# Machine-learning estimates (not calculations)

## amorphous Hf53Al38Nb9 oxynitride with 59% N
ML-r2SCAN results
remark: a learned potential made the glass
static dielectric constant: 20.2

## Ge–Te–Se glass (18 at.% Ge, 6 at.% Te and 76 at.% Se)
ML-r2SCAN results
remark: a learned potential made the glass
static dielectric constant: 8.9

## amorphous In52Ta27Sn21 oxide
ML-r2SCAN results
remark: a learned potential made the glass
static dielectric constant: 16.9

## Al-Sn-O-N glass (cation ratio Al:Sn = 75:25, N/(N+O) = 0.23)
ML-r2SCAN results
remark: a learned potential made the glass
static dielectric constant: 11.5

## amorphous Si54Co21Hf13B12 oxynitride with 16% N
ML-r2SCAN results
remark: a learned potential made the glass
static dielectric constant: 7.11

## amorphous S69Zn19Ge6Ga6 oxide
ML-r2SCAN results
remark: a learned potential made the glass
static dielectric constant: 6.29

## amorphous Ge38Se54Te8
ML-r2SCAN results
remark: a learned potential made the glass
static dielectric constant: 12.4

## Ge–Si–S glass (29 at.% Ge, 17 at.% Si and 54 at.% S)
ML-r2SCAN results
remark: a learned potential made the glass
static dielectric constant: 10.5